{"compound": "vanadium(III) oxyfluoride", "space_group": "Imma, no. 74", "method": "ML-r2SCAN+U", "electron mass (along c) [m_e]": 8.7}